Surrogate-model predictions

| crystal | method | remark | interfacial work of separation [J/m2] |
|---|---|---|---|
| FeCo(110) deposited on Ir(100) | surrogate r2SCAN+rVV10 | - | 5.41 |
| Ga2Te5(121) deposited on BeO(10-10) | surrogate r2SCAN+rVV10 | - | 0.52 |
| P4/mmm MnPt(110) on F-43m Li2AgSb(110) | surrogate r2SCAN+rVV10 | this method failed a lab check: work of separation | 2.2 |
| Tm(10-10) deposited on Pt(100) | surrogate r2SCAN+rVV10 | - | 5.61 |
| PdTe(10-11) deposited on Ti3B4(001) | surrogate r2SCAN+rVV10 | - | 3.12 |
| CaTe(100) deposited on NaRhO2(10-14) | surrogate r2SCAN+rVV10 | - | 0.78 |
| Cu2MgSiS4(010) deposited on KLaO2(0001) | surrogate r2SCAN+rVV10 | - | 0.3 |
| PtSn2(111) deposited on CuAlSe2(110) | surrogate r2SCAN+rVV10 | this method failed a lab check: work of separation | 0.6 |
| AuSn(10-11) deposited on Mo(111) | surrogate r2SCAN+rVV10 | - | 3.15 |
| P6/mmm YSi2(10-11) on F-43m InSb(110) | surrogate r2SCAN+rVV10 | this method failed a lab check: work of separation | 0.8 |
| NbTe4(100) deposited on V2O5(001) | surrogate r2SCAN+rVV10 | this method failed a lab check: work of separation | 0.46 |
| WC(10-10) deposited on Co2MnGe(100) | surrogate r2SCAN+rVV10 | - | 5.45 |
| Cmcm NbB(001) on C2/m Y2Si2O7(010) | surrogate r2SCAN+rVV10 | this method failed a lab check: work of separation | 1.46 |
| Ti2C(111) deposited on OsP2(001) | surrogate r2SCAN+rVV10 | this method failed a lab check: work of separation | 5.38 |
| Cmcm FeAl6(001) on Fm-3m Co(100) | surrogate r2SCAN+rVV10 | - | 4.45 |
| Rh(100) deposited on HfMo2(111) | surrogate r2SCAN+rVV10 | - | 6.17 |